Estimates for ideal, clean interfaces

P21/m Pt6Si5(001) on C2/m ZnV2O6(001) by surrogate r2SCAN+rVV10 (remark: this method failed a lab check: work of separation) -> work of separation 0.91 J/m²
Pm-3m MgAu(110) on Fm-3m BaS(100) by surrogate r2SCAN+rVV10 (remark: this method failed a lab check: work of separation) -> work of separation 0.66 J/m²
film of rhombohedral KLaO2(0001) on ε-GaSe(0001) by surrogate r2SCAN+rVV10 -> work of separation 0.22 J/m²
film of α2-Ti3Al(0001) on TaN(10-10) (P-62m) by surrogate r2SCAN+rVV10 -> work of separation 5.79 J/m²
P63/mmc Zn(0001) on Fm-3m Rh(111) by surrogate r2SCAN+rVV10 -> work of separation 4.13 J/m²
Fm-3m Cu(111) on I4/mmm La2O2Te(103) by surrogate r2SCAN+rVV10 (remark: this method failed a lab check: work of separation) -> work of separation 1.19 J/m²
film of orthorhombic Zr3AlN(001) on B2 TbMg(100) by surrogate r2SCAN+rVV10 -> work of separation 2.54 J/m²
film of hexagonal Be(0001) on cubic YIr2(111) by surrogate r2SCAN+rVV10 -> work of separation 3.33 J/m²
film of cubic TbNiSb(100) on rhombohedral RbSmSe2(10-14) by surrogate r2SCAN+rVV10 -> work of separation 1.23 J/m²
film of antiperovskite Ti3InN(100) on cubic CdS(100) by surrogate r2SCAN+rVV10 (remark: this method failed a lab check: work of separation) -> work of separation 2.6 J/m²
film of hexagonal Mg(0001) on tetragonal V8N(100) by surrogate r2SCAN+rVV10 -> work of separation 2.79 J/m²
film of hexagonal FeSn(0001) on cubic HfB12(111) by surrogate r2SCAN+rVV10 -> work of separation 5.06 J/m²
film of rhombohedral BaSnF6(01-12) on cubic C(100) by surrogate r2SCAN+rVV10 -> work of separation 0.46 J/m²
film of α-V3S(110) on cubic YB12(110) by surrogate r2SCAN+rVV10 -> work of separation 3.61 J/m²
film of tetragonal Zr3Ge(100) on tetragonal Hf3Ge(100) by surrogate r2SCAN+rVV10 -> work of separation 4.43 J/m²
film of hexagonal Co(0001) on hexagonal CdS(0001)A by surrogate r2SCAN+rVV10 (remark: this method failed a lab check: work of separation) -> work of separation 1.73 J/m²
film of β-Mo2N(101) on orthorhombic Ag3Sn(021) by surrogate r2SCAN+rVV10 -> work of separation 3.23 J/m²
film of rhombohedral RbTbSe2(10-14) on tetragonal InGaSb2(100) [zincblende (110)] by surrogate r2SCAN+rVV10 -> work of separation 0.39 J/m²
film of cubic TaC(100) on orthorhombic V3B4(110) by surrogate r2SCAN+rVV10 -> work of separation 3.89 J/m²
P63/mcm Sc5Si3(0001) on Fm-3m InTe(111) by surrogate r2SCAN+rVV10 -> work of separation 2.56 J/m²
Cmcm YGe3(001) on Fm-3m Co2MnGa(100) by surrogate r2SCAN+rVV10 -> work of separation 3.33 J/m²
film of orthorhombic HfSi(210) on tetragonal CoSn2(101) by surrogate r2SCAN+rVV10 -> work of separation 2.12 J/m²
film of orthorhombic Y3Ge5(001) on tetragonal LaOF(001) by surrogate r2SCAN+rVV10 (remark: this method failed a lab check: work of separation) -> work of separation 1.29 J/m²
film of cubic ScS(100) on monoclinic V2O5(001) by surrogate r2SCAN+rVV10 (remark: this method failed a lab check: work of separation) -> work of separation 2.04 J/m²